Compound  Symmetry  Functional  Remark  Result
GaSb/Zn0.5625Cd0.4375Te on GaSb(110)  -  ML-HSE06 + SOC  this method failed a lab check  valence band step from Zn0.5625Cd0.4375Te to GaSb 0.65 eV
Rh3Pt3IrAl8Zr  P4/mmm  ML-DFT-r2SCAN  -  plasma energy 4.46 eV